Estimates for ideal, clean interfaces

At the ML-r²SCAN+rVV10 level, a film of hexagonal Ti(10-11) on hexagonal NdGa2(10-11) shows an interfacial work of separation of 3.2 J m⁻².
According to ML-r²SCAN+rVV10, a film of orthorhombic Ru2Si(100) on rhombohedral KSmS2(0001) (remark: this method failed a lab check: work of separation) has an interfacial work of separation of 0.9 J m⁻².
At the ML-r²SCAN+rVV10 level, a film of rock-salt InTe(100) on cubic CuI(110) (remark: this method failed a lab check: work of separation) shows an interfacial work of separation of 0.3 J m⁻².
According to ML-r²SCAN+rVV10, a film of hexagonal Mn5Ge3(10-10) on monoclinic BiVO4(010) (remark: this method failed a lab check: work of separation) has an interfacial work of separation of 1.2 J m⁻².
At the ML-r²SCAN+rVV10 level, a film of tetragonal Sn(100) on monoclinic ScTaO4(010) (remark: this method failed a lab check: work of separation) shows an interfacial work of separation of 0.4 J m⁻².
At the ML-r²SCAN+rVV10 level, a film of rhombohedral LiPb(11-20) on hexagonal PtSn(10-10) shows an interfacial work of separation of 1.3 J m⁻².
According to ML-r²SCAN+rVV10, P6/mmm LaGa2(0001) on Pm-3n Nb3Te(100) has an interfacial work of separation of 2.9 J m⁻².
According to ML-r²SCAN+rVV10, a film of cubic ScAl3(100) on tetragonal Ba2SnO4(001) (remark: this method failed a lab check: work of separation) has an interfacial work of separation of 1.5 J m⁻².
According to ML-r²SCAN+rVV10, a film of trigonal Cs2PtC2(10-10) on trigonal La2O2S(01-11) has an interfacial work of separation of 0.2 J m⁻².
According to ML-r²SCAN+rVV10, a film of monoclinic HfO2(10-1) on rhombohedral RbTbSe2(10-11) has an interfacial work of separation of 0.8 J m⁻².
According to ML-r²SCAN+rVV10, Pd(111) on NbC(110) (rock salt structure) (remark: this method has passed no lab check, and failed one on pairs that react) has an interfacial work of separation of 4.2 J m⁻².
At the ML-r²SCAN+rVV10 level, a film of orthorhombic FeAl6(100) on zinc-blende ZnTe(110) (remark: this method failed a lab check: work of separation) shows an interfacial work of separation of 1 J m⁻².
According to ML-r²SCAN+rVV10, a film of orthorhombic NiSi(001) on tetragonal NbAs(001) has an interfacial work of separation of 4 J m⁻².
According to ML-r²SCAN+rVV10, a film of orthorhombic KAuO2(011) on orthorhombic ZnSiN2(100) has an interfacial work of separation of 1.4 J m⁻².
At the ML-r²SCAN+rVV10 level, a film of cubic Nb3Sn(110) on cubic HfN(100) shows an interfacial work of separation of 3.3 J m⁻².
According to ML-r²SCAN+rVV10, Co(0001) on MgWO4(−111) (wolframite structure) (remark: this method failed a lab check: a work of adhesion's change between two substrates) has an interfacial work of separation of 1 J m⁻².